Formula & Space group & Theory & Hole mass [m_e] \\
\hline
TlTaSBr4 & C2 & ML-r2SCAN+rVV10 & 1.27 \\
Cs2KTh3S6O3 & P1 & ML-r2SCAN+rVV10 & 2.10 \\